non-crystalline Si-Ta-Sc-O (cation ratio Si:Ta:Sc = 60:31:9); ML-DFT-HSE06 (remark: a learned potential made the glass); predicted band gap Eg including band-tail states 5.15 eV
Na14Sr2O9 in P-3, diffusion of interstitial Na, ion charge: 1, path: the easiest; ML-r2SCAN+U on a learned potential's paths; migration energy 0.66 eV
CaPbSe2 in Pmm2; ML-r2SCAN+rVV10; effective mass of electrons 0.242 m0
non-crystalline Si-Al-Sc-O (cation ratio Si:Al:Sc = 57:31:12); ML-DFT-r2SCAN (remark: a learned potential made the glass); predicted band gap Eg including band-tail states 4.35 eV
BaGaSiH in I-4, at 300 K; ML-DFT-r2SCAN; lattice contribution to thermal conductivity in the isotopically pure limit 5.9 W/(m·K)
non-crystalline Al19.6Mg15.5Y10.5O41.9N12.5; ML-r2SCAN with HSE06's shift (remark: a learned potential made the glass; this method failed a lab check); predicted E_Tauc 4.11 eV
Hg4Pt2HfTiO12 in R-3m, O-site vacancy; an ML model of the study of a defect (r2SCAN+rVV10, against HSE06's band edges) (remark: further charges may be stable); ΔHf of the defect at EF = E_VBM + Eg/2 in its most favorable growth limit 1.17 eV
CdHg2Ge2Te3S in Imm2; ML-DFT-HSE06; predicted electronic band gap 0.48 eV
Nb2W3Zn2 in C2/m; ML-DFT-r2SCAN; free-carrier plasma frequency 3.75 eV
amorphous SiO2/HfO2 with an oxide layer of 75% Bi and 25% Sn; ML-DFT-r2SCAN (remark: a learned potential made the glass; this method failed a lab check; the HfO2 is largely crystalline); Vth change -0.538 V
K0.5Na0.5Ta0.75Nb0.25O3/La0.5Bi0.5Ga0.25Sc0.75O3 on SrTiO3(001); an ML model of a dielectric-dependent hybrid + SOC (remark: this method failed a lab check); conduction band offset Ec(La0.5Bi0.5Ga0.25Sc0.75O3) − Ec(K0.5Na0.5Ta0.75Nb0.25O3) 1.14 eV
C16H17Br3O4 in P-1; ML-DFT-HSE06; predicted electronic band gap 4.18 eV
ordered LaIn0.5Al2.5 in Amm2, (110) surface; ML-RPBE; RPBE ΔE_ads(*N) -1.17 eV
Ti6V7Zn4W6 in P21/c; ML-DFT-r2SCAN; enthalpy of formation -0.07 eV atom⁻¹
K3Sr2SbO6 in Fddd, (103) surface; ML-DFT-r2SCAN; ionization energy 3.49 eV
BaNi2Zn in P4/mmm; ML-DFT-r2SCAN; free-carrier plasma frequency 3.75 eV
YTi4N6 in Cmcm; ML-DFT-r2SCAN; modulus of elasticity in shear 159 GPa
CuZnVO4 in R-3; ML-PBEsol+U (remark: without LO-TO splitting); highest-frequency Γ mode without LO–TO splitting 863 cm⁻¹
CrTeF in P3m1; ML-r2SCAN+rVV10; bulk modulus 38.4 GPa
MgSb2S4 in Fd-3m; ML-DFT-r2SCAN; average linear thermal expansion coefficient at 300 K 12.1 ppm/°C
WSeBr in F-43m; ML-r2SCAN+rVV10; predicted electronic band gap 1.11 eV
RbGe(OF2)F4 in P-1; ML-DFT-r2SCAN; mh 33 m0
MgTiPt2 in P4/mmm; ML-r2SCAN+rVV10; free-carrier plasma frequency 5.13 eV
Ba6Sr5Ca4S5O30 in P21/c; ML-TASK; predicted electronic band gap 5.98 eV
non-crystalline zirconium-tellurium (26 at.% Zr and 74 at.% Te); ML-r2SCAN+rVV10 (remark: a learned potential made the glass); energy of formation ΔEf -0.44 eV atom⁻¹
amorphous Hf50Ge24Ta22Si4 oxide; ML-r2SCAN with HSE06's shift (remark: a learned potential made the glass; this method failed a lab check); predicted E_Tauc 5.09 eV
zirconium in P6/mmm, dilute limit of Zn doping; ML-DFT-r2SCAN; enthalpy of dissolution of the solute from its elemental form -0.12 eV
ZnGeO3 (0001) on trigonal La2O3 (01-11); ML-r2SCAN+rVV10 (remark: this method failed a lab check); separation work 1.19 J m⁻²
LaAl0.5Sc0.5O3/PbTiO3 heterostructure, (001) orientation, at the in-plane lattice constant of BaSnO3; an ML model of a dielectric-dependent hybrid + SOC (remark: this method failed a lab check); valence band offset Ev(LaAl0.5Sc0.5O3) − Ev(PbTiO3) -1.01 eV
Y2Si3O3N4 melilite; ML-DFT-r2SCAN (remark: without LO-TO splitting); highest-frequency Γ mode without LO–TO splitting 1063 cm⁻¹
La3Mo gate electrode on amorphous ZrO2; ML-DFT-r2SCAN (remark: a learned potential made the glass); work of separation W_sep without relaxation 3.57 J m⁻²
Mn2Pt2O7 in Imm2; ML-r2SCAN+U; predicted electronic band gap 0.00 eV